- Ba2Ga2Si2P4O19 (#12), (11-2) facet, from the bulk band edges: ML-HSE06 ionisation energy 8.73 eV